Output of a DFT surrogate for materials that may not exist (not calculations):

When the (221) facet of GaNb6V (space group Pm-3) is calculated with ML-r²SCAN, the work function is 3.79 eV.
We ran ML-r²SCAN on Ag2AlAuF6 (space group C2/m) (300 K) and found that its isotopically pure lattice thermal conductivity is 1.72 W/(m K).
We ran ML-r2SCAN+rVV10 on BrNa (space group P213) and found that its shear modulus is 10.5 GPa.
When non-crystalline Al0.64P0.31Sc0.05O0.813N0.665 is calculated with ML-r2SCAN+rVV10 (remark: a learned potential made the glass), the density is 3.10 g/cm³.
We ran ML-r²SCAN on AuRhSn4 (space group P4/mmm) and found that its plasma frequency is 5.50 eV.
When Mg2HgTe3 (space group Fdd2) is calculated with ML-r²SCAN, the shear modulus is 13.8 GPa.
We ran ML-RPBE on the (111) surface of Cr7Cu9 (space group I4/mmm) and found that its adsorption energy of H by RPBE is -0.52 eV.
We ran ML-r²SCAN on SbTaTc (space group F-43m) and found that its bulk modulus is 188 GPa.
When the (11-21) facet of BNO12Pb6 (space group P-6) is calculated with ML-r²SCAN, the surface energy is 0.34 J/m2.
When the (100) facet of AsN3Zn2 (space group Cmc21) (from the bulk band edges) is calculated with ML-r²SCAN, the ionization energy is 5.73 eV.
We ran ML-r²SCAN on the (120) surface of LiGa2VN4 (space group Pmn21) and found that its surface energy is 1.42 J/m2.
We ran ML-r2SCAN+rVV10 with HSE06 band edges on a tantalum diboride (10-12) contact on potassium telluride (111) (remark: this method failed a lab check) and found that its electron barrier is 0.24 eV.